Approximate values from a learned model for known or invented materials

K2PbPdCl6 in C2/m; ML-r²SCAN+U+rVV10; hole mass: 1.69 m_e
GaMoO4 in Pmn21; ML-PBEsol; formation energy: -1.93 eV/atom
Rb2GeCl5F in I4mm; ML-r²SCAN+rVV10; hole mass: 1.77 m_e
La3CuSiO7 in P63, La on Si's site, in the growth that favours it most; ML-r²SCAN+rVV10 with HSE06 band edges (remark: further charges may be stable); formation energy with Fermi level in mid gap: 2.09 eV
a-Sm0.7Y0.3O0.91N0.39 deposited on 4H-SiC; ML-r²SCAN with hybrid band edges (remark: a learned potential made the glass; this method failed a lab check; 4f levels left out); electron barrier: -0.45 eV
amorphous Ta81Y19 oxide; ML-r²SCAN+rVV10 (remark: a learned potential made the glass); Young's modulus: 94 GPa
KTbS2(10-14)/Li2CeP2(0001) heterointerface; ML-r²SCAN+rVV10 with HSE06 band edges (remark: 4f levels left out); valence offset (film less substrate): -1.07 eV
Li4TaAg11Te10(210) slab in P-43m; ML-r²SCAN+rVV10; surface energy: 0.44 J/m2
NH4Sm(Se2O4)(SO4)·H2O in P2_1/c; ML-HSE06 (remark: 4f levels left out); predicted band gap: 6.01 eV
KErO2 in R-3m, substitutional Al on the Er site; ML-r²SCAN with HSE06 band edges (remark: further charges may be stable; 4f levels left out); transition level above valence band (0/-1): 5.31 eV
amorphous Si53Al47 oxynitride with 8% N; ML-r²SCAN with HSE06's shift (remark: a learned potential made the glass; this method failed a lab check); predicted Tauc gap: 6.02 eV
non-crystalline BAlOxNy (B:Al = 59:41, O:N = 90:10); ML-r²SCAN with HSE06's shift (remark: a learned potential made the glass; this method failed a lab check); predicted Tauc gap: 6.10 eV